Machine-learning estimates, not calculations

| Crystal | Functional | Remark | Work of separation [J/m²] |
|---|---|---|---|
| NbC(100) [Fm-3m]/ZnSe(110) [F-43m] junction | estimated r2SCAN+rVV10 | this method failed a lab check: work of separation | 0.54 |
| I4/mmm WSi2(001) on Fm-3m KBr(110) | estimated r2SCAN+rVV10 | this method failed a lab check: work of separation | 0.4 |
| Ba2CaWO6(001) [I4/m]/SiC(100) [F-43m] junction | estimated r2SCAN+rVV10 | - | 3.33 |
| Fd-3m LaNi2(111) on P63/mcm Hf5Si3(0001) | estimated r2SCAN+rVV10 | - | 3.27 |
| NdGa2(10-12) [P6/mmm]/Ba3P4(100) [Fdd2] junction | estimated r2SCAN+rVV10 | this method failed a lab check: work of separation | 1.56 |
| BaNbO3(100) [Pm-3m]/Co(110) [Fm-3m] junction | estimated r2SCAN+rVV10 | - | 2.68 |
| Pm-3m TiIr3(100) on F-43m ZrCoBi(100) | estimated r2SCAN+rVV10 | this method failed a lab check: work of separation | 3.95 |
| TaN(10-10) [P-6m2]/CuBr(100) [F-43m] junction | estimated r2SCAN+rVV10 | this method failed a lab check: work of separation | 0.67 |
| CoSi(100) [P2_13]/LiZn(100) [Fd-3m] junction | estimated r2SCAN+rVV10 | - | 2.64 |
| Fm-3m Ag(110) on Pnma CaSnO3(001) | estimated r2SCAN+rVV10 | this method failed a lab check: work of separation | 1.1 |
| AcH2(110) [Fm-3m]/SrTl(100) [Pm-3m] junction | estimated r2SCAN+rVV10 | - | 1.25 |
| BaNb4O6(100) [P4/mmm]/Mo2N(001) [I4_1/amd] junction | estimated r2SCAN+rVV10 | - | 4.68 |
| Ti3SiC2(10-12) [P6_3/mmc]/AgGaSe2(101) [I-42d] junction | estimated r2SCAN+rVV10 | this method failed a lab check: work of separation | 1.55 |
| W(100) [Pm-3n]/KF(100) [Fm-3m] junction | estimated r2SCAN+rVV10 | this method failed a lab check: work of separation | 0.78 |
| Hf(0001) on top of Si-ended CoSi(111) | estimated r2SCAN+rVV10 | this method has passed no lab check, and failed one on pairs that react | 4.57 |
| P-4m2 Si3Ge(110) [diamond structure (100)] on P21/m ZrSe3(001) | estimated r2SCAN+rVV10 | - | 0.39 |